Q: What does ML-r2SCAN with HSE06 band edges give for a vacant thulium site in Pr2NdTmO6 (I2_12_12_1) (in the growth that favours it most) (remark: further charges may be stable)?
A: The defect formation enthalpy with the Fermi energy at midgap is 1.9 eV.

Q: What does ML-r2SCAN with HSE06 band edges give for a carbon interstitial defect in MgZn3S4 (P-43m) (in the growth that favours it most) (remark: further charges may be stable)?
A: The defect formation enthalpy with the Fermi energy at midgap is 5.2 eV.

Task: estimate the ML-r2SCAN with HSE06 band edges result for a zinc-on-fluorine antisite in Zn3B7O13F (R3c) (in the growth that favours it most) (remark: further charges may be stable).
Answer: defect formation enthalpy with the Fermi energy at midgap 2.1 eV

Task: estimate the ML-r2SCAN with HSE06 band edges result for a vacant selenium site in SnSe (tin selenide) (Pnma) (in the growth that favours it most) (remark: further charges may be stable).
Answer: defect formation enthalpy with the Fermi energy at midgap 1.4 eV

Q: What does an ML model of the study of a defect (r2SCAN, against HSE06's band edges) give for a chlorine interstitial defect in Ti2BiSbPb2O12 (P-1) (remark: further charges may be stable)?
A: The ΔHf of the defect at EF = E_VBM + Eg/2 in its most favorable growth limit is 3.8 eV.

Q: What does an ML model of the study of a defect (r2SCAN, against HSE06's band edges) give for a silicon interstitial defect in Ca6Sn2O (Fm-3m) (remark: further charges may be stable)?
A: The ΔHf of the defect at EF = E_VBM + Eg/2 in its most favorable growth limit is 2.5 eV.

Task: estimate the ML-r2SCAN with HSE06 band edges result for a chlorine atom occupying an oxygen lattice site in Ga2SiO5 (P2_1/c) (in the growth that favours it most) (remark: further charges may be stable).
Answer: defect formation enthalpy with the Fermi energy at midgap 1.0 eV

Q: What does ML-r2SCAN+rVV10 with HSE06 band edges give for F on Te's site in K2CaYCuTe2Se6 (P42/nnm) (in the growth that favours it most) (remark: further charges may be stable)?
A: The defect formation enthalpy with the Fermi energy at midgap is 1.5 eV.

Task: estimate the ML model of the study of a defect (r2SCAN, against HSE06's band edges) result for a manganese atom occupying a titanium lattice site in TiO2 (titanium dioxide) (Pbca) (remark: further charges may be stable).
Answer: ΔHf of the defect at EF = E_VBM + Eg/2 in its most favorable growth limit 0.1 eV

Task: estimate the ML-r2SCAN with HSE06 band edges result for a tungsten atom occupying a niobium lattice site in Cu3NbS4 (copper niobium sulfide) (P-43m) (in the growth that favours it most) (remark: further charges may be stable).
Answer: defect formation enthalpy with the Fermi energy at midgap 0.2 eV

Q: What does ML-r2SCAN with HSE06 band edges give for C on Al's site in AlN (P63mc) (in the growth that favours it most) (remark: further charges may be stable)?
A: The defect formation enthalpy with the Fermi energy at midgap is 5.2 eV.

Task: estimate the ML model of the study of a defect (r2SCAN, against HSE06's band edges) result for interstitial H in K2Te (Fm-3m) (remark: further charges may be stable).
Answer: ΔHf of the defect at EF = E_VBM + Eg/2 in its most favorable growth limit 1.9 eV

Q: What does ML-r2SCAN with HSE06 band edges give for a vacant magnesium site in Mg6SeO5 (C2/m) (in the growth that favours it most) (remark: further charges may be stable)?
A: The defect formation enthalpy with the Fermi energy at midgap is 0.2 eV.

Q: What does an ML model of the study of a defect (r2SCAN+rVV10, against HSE06's band edges) give for a nitrogen atom occupying an oxygen lattice site in CaCoO2 (Cmcm) (remark: further charges may be stable)?
A: The ΔHf of the defect at EF = E_VBM + Eg/2 in its most favorable growth limit is 1.9 eV.

Q: What does ML-r2SCAN with HSE06 band edges give for a vacant tellurium site in Mg2TeSe (P4/mmm) (in the growth that favours it most) (remark: further charges may be stable)?
A: The defect formation enthalpy with the Fermi energy at midgap is 0.0 eV.

Q: What does ML-r2SCAN with HSE06 band edges give for Sn vacancy in Ti2SnO5 (Pnma) (in the growth that favours it most) (remark: further charges may be stable)?
A: The defect formation enthalpy with the Fermi energy at midgap is 0.8 eV.

Task: estimate the ML-r2SCAN with HSE06 band edges result for a sulfur atom occupying a fluorine lattice site in CsSnF5 (P4/mmm) (in the growth that favours it most) (remark: further charges may be stable).
Answer: defect formation enthalpy with the Fermi energy at midgap 2.0 eV

Q: What does ML-r2SCAN with HSE06 band edges give for a manganese-on-aluminum antisite in CrMnAlSi3 (Amm2) (in the growth that favours it most) (remark: further charges may be stable)?
A: The defect formation enthalpy with the Fermi energy at midgap is 1.5 eV.

Q: What does ML-r2SCAN+rVV10 with HSE06 band edges give for a germanium atom occupying a phosphorus lattice site in BaMg2P2 (P-3m1) (in the growth that favours it most) (remark: further charges may be stable)?
A: The defect formation enthalpy with the Fermi energy at midgap is 1.0 eV.

Task: estimate the ML-r2SCAN with HSE06 band edges result for a lanthanum atom occupying a strontium lattice site in SrCa5O6 (C2/m) (in the growth that favours it most) (remark: further charges may be stable).
Answer: defect formation enthalpy with the Fermi energy at midgap -1.5 eV

Task: estimate the ML-r2SCAN+rVV10 with HSE06 band edges result for a chromium atom occupying a nickel lattice site in half-Heusler TmNiBi (in the growth that favours it most) (remark: further charges may be stable).
Answer: defect formation enthalpy with the Fermi energy at midgap 1.1 eV

Q: What does ML-r2SCAN with HSE06 band edges give for a lanthanum atom occupying a calcium lattice site in CaAlSiO4F (C2/c) (in the growth that favours it most) (remark: further charges may be stable)?
A: The defect formation enthalpy with the Fermi energy at midgap is -0.2 eV.

Q: What does ML-r2SCAN with HSE06 band edges give for a nitrogen atom occupying an oxygen lattice site in TeO2 (tellurium dioxide) (P4_12_12) (in the growth that favours it most) (remark: further charges may be stable)?
A: The defect formation enthalpy with the Fermi energy at midgap is 2.8 eV.